Estimated by a model fitted to DFT

crystal; case; functional; complex binding energy, F_Si(+1) + F_Si(+1) → F_Si–F_Si(+2) [eV]
zinc-blende SiC; F on Si's site next to F on Si's site; estimated HSE06; 1.67